Surrogate-model predictions

HfO2 (space group Pca21), P on Hf's site next to interstitial H
functional: ML-estimated DFT-HSE06
remark: shallow levels aren't counted
(-2/-4) CTL above the VBM: 5.32 eV